# Approximate values from a learned model for possibly hypothetical materials

SnMgNiFeO4 (P-1) by ML-r2SCAN+U → incompressibility 123 GPa